ML-DFT (r2SCAN) gives manganese monosilicide/a-ZrO2 (remark: a learned potential made the glass) an unrelaxed work of separation of 1.39 J/m2.